Estimates from a network trained on simulations for possibly hypothetical materials (not first-principles results).

Y$_2$Mg$_6$Mn$_8$O$_{23}$ in Pmm2 by ML-r²SCAN+U -> predicted E$_g$ 0.05 eV
H$_4$La$_2$O$_4$ in P2$_1$/c by ML-r²SCAN+rVV10 -> predicted E$_g$ 4.65 eV
K3Cd3Ag4As3Pt2Br34 in P2221 by ML-r²SCAN+rVV10 -> predicted E$_g$ 0.67 eV
TbPrMg3O6 in C2/m by ML-r²SCAN+U (remark: 4f levels left out) -> predicted E$_g$ 3.92 eV
ZnAl$_2$GeN$_4$ in Pc by ML-r2SCAN -> predicted E$_g$ 3.49 eV
V7(PO4)6 in P-1 by ML-r²SCAN+U -> predicted E$_g$ 0.22 eV
Nb$_4$CuC$_3$Sb in P3m1 by ML-r2SCAN -> predicted E$_g$ 0.00 eV
SrPbSeO6 in P21/c by ML-r²SCAN+U -> predicted E$_g$ 1.89 eV
SmMnGe$_2$ in P2$_1$/m by ML-r2SCAN (remark: 4f levels left out) -> predicted E$_g$ 0.00 eV
ZrTiN in C2/m by ML-r2SCAN -> predicted E$_g$ 0.00 eV
InCrO4Br in C2/m by ML-r2SCAN -> predicted E$_g$ 1.37 eV
Fe$_{15}$Pt$_{40}$As in P1 by ML-r2SCAN -> predicted E$_g$ 0.00 eV